Output of a DFT surrogate for real and hypothetical materials (not first-principles results)

With ML-r²SCAN, we obtain for the (112) surface of orthorhombic Yb₂Ir₂Cu [Immm] a *CO adsorption energy ΔE from r2SCAN of -2.5 eV.
Calculations on the (110) surface of cubic LiMgBi [F4̄3m] with ML-RPBE yield an energy of hydrogen adsorption with the revised Perdew–Burke–Ernzerhof (RPBE) functional of 0.5 eV.
Calculations on the (001) surface of tetragonal Y₄Mn₃Al₁₆ [P4/mmm] with an ML model of the study of adsorption in HSE06+D4 (starting from r2SCAN's structures) yield a HSE06-D4 adsorption energy of OH of -1.7 eV.
With an ML model of the study of adsorption in HSE06 (starting from r2SCAN+rVV10's structures), we obtain for the (011̄2) surface of rhombohedral In₃Te₄ [R3̄m] a HSE06 adsorption energy of S of 0.2 eV.
Calculations on the (001) surface of orthorhombic NiGa₂O₄ [Imma] with an ML model of the study of adsorption in HSE06+D4 (starting from r2SCAN's structures) yield a HSE06-D4 adsorption energy of OH of 0.9 eV.
Calculations on the (011) surface of SiO2 [Fddd] with ML-RPBE yield an energy of nitrogen adsorption with the revised Perdew–Burke–Ernzerhof (RPBE) functional of 1.7 eV.
With an ML model of the study of adsorption in HSE06 (starting from r2SCAN+rVV10's structures), we obtain for the (110) surface of tetragonal TaNbCrMn [P4mm] a HSE06 adsorption energy of S of -3.4 eV.
With ML-RPBE, we obtain for the (201) surface of orthorhombic CrB an energy of oxygen adsorption with the revised Perdew–Burke–Ernzerhof (RPBE) functional of -0.9 eV.
Calculations on the (100) surface of cubic MgFe₃Te₄ [P4̄3m] with an ML model of the study of adsorption in HSE06 (starting from r2SCAN+rVV10's structures) yield a CO adsorption energy (HSE06) of -0.5 eV.
With ML-RPBE, we obtain for the (130) surface of Pd3Sn2As [Cmc21] an energy of hydrogen adsorption with the revised Perdew–Burke–Ernzerhof (RPBE) functional of 0.0 eV.
With ML-RPBE, we obtain for the (310) surface of tetragonal La₃GeN [P4/mbm] an adsorption energy of NH₂ calculated with the RPBE functional of -1.3 eV.
With ML-r²SCAN, we obtain for the (110) surface of monoclinic Sm₂Co₂Si₂B [C2/m] a *COOH adsorption energy ΔE from r2SCAN of -2.4 eV.
With ML-r²SCAN, we obtain for the (112̄1) surface of hexagonal LaPtAl [P6̄2m] an Ead of H using r²SCAN of -0.7 eV.
With ML-RPBE, we obtain for the (110) surface of orthorhombic CaPdGe₂ [Cmcm] an energy of sulfur adsorption with the revised Perdew–Burke–Ernzerhof (RPBE) functional of -1.4 eV.
Calculations on the (331) surface of cubic LiGa₆As₉ [F4̄3m] with an ML model of the study of adsorption in HSE06+D4 (starting from r2SCAN's structures) yield a HSE06-D4 adsorption energy of OH of -0.4 eV.
Calculations on the (0001) surface of trigonal Ni₆S [P3̄1c] with an ML model of the study of adsorption in HSE06+D4 (starting from r2SCAN's structures) yield an adsorption energy ΔE_H calculated with HSE06+D4 of -1.0 eV.
Calculations on the (114) surface of tetragonal U₅AlSn₂ [I4/mcm] with ML-RPBE yield an energy of carbon adsorption with the revised Perdew–Burke–Ernzerhof (RPBE) functional of 0.9 eV.
With ML-RPBE, we obtain for the (001) surface of orthorhombic Zn₃Bi₅SbPd₃ [Ibam] an energy of hydrogen adsorption with the revised Perdew–Burke–Ernzerhof (RPBE) functional of 0.4 eV.
Calculations on the (111) surface of monoclinic NiPtSb₂ [P2₁/m] with ML-RPBE yield an energy of carbon adsorption with the revised Perdew–Burke–Ernzerhof (RPBE) functional of 3.7 eV.
With an ML model of the study of adsorption in HSE06 (starting from r2SCAN's structures), we obtain for the (010) surface of orthorhombic MoRu₆Ga₅ [Cmmm] a HSE06 adsorption energy of H of -0.5 eV.
With ML-r²SCAN, we obtain for the (011) surface of NiSn6As2Rh11 [Pm] an Ead of N using r²SCAN of 0.5 eV.
Calculations on the (101) surface of tetragonal CaInSn₂ [P4/mmm] with ML-RPBE yield an adsorption energy of CO calculated with the RPBE functional of -0.4 eV.
With ML-r²SCAN, we obtain for the (010) surface of triclinic Hf₇Cu₁₄GeTe₇Se₁₅S [P1̄] an Ead of O using r²SCAN of 0.5 eV.
Calculations on the (101) surface of orthorhombic YNi₂O [Pnma] with ML-RPBE yield an adsorption energy of CO calculated with the RPBE functional of -1.9 eV.
Calculations on the (001) surface of monoclinic Ga₂Ti₂Sn₂O₉ [P2₁] with an ML model of the study of adsorption in HSE06 (starting from r2SCAN's structures) yield a HSE06 adsorption energy of F of 0.8 eV.
Calculations on the (20-1) surface of Nb10SiHgSe16 [C2/m] with ML-RPBE yield an energy of hydrogen adsorption with the revised Perdew–Burke–Ernzerhof (RPBE) functional of -0.2 eV.
With an ML model of the study of adsorption in HSE06+D4 (starting from r2SCAN's structures), we obtain for the (111) surface of Mn4Ir7Ge6 [Im-3m] an adsorption energy ΔE_O calculated with HSE06+D4 of 0.3 eV.
With ML-RPBE, we obtain for the (101) surface of tetragonal NdRuP₂ [P4/nmm] an energy of hydrogen adsorption with the revised Perdew–Burke–Ernzerhof (RPBE) functional of -0.5 eV.
Calculations on the (001) surface of tetragonal Ca₃AgZn₂ [P4̄] with ML-RPBE yield an energy of oxygen adsorption with the revised Perdew–Burke–Ernzerhof (RPBE) functional of -2.0 eV.
Calculations on the (113) surface of Ni6RuZn [P4/mmm] with an ML model of the study of adsorption in HSE06 (starting from r2SCAN+rVV10's structures) yield a HSE06 adsorption energy of H of -0.8 eV.
With an ML model of the study of adsorption in HSE06 (starting from r2SCAN's structures), we obtain for the (001) surface of tetragonal Ti₂Co₃Sn₂ [P4̄m2] a HSE06 adsorption energy of N of -0.9 eV.
With an ML model of the study of adsorption in HSE06+D4 (starting from r2SCAN's structures), we obtain for the (001) surface of Ba4Fe3O10 [I4/mmm] an adsorption energy ΔE_H calculated with HSE06+D4 of -1.4 eV.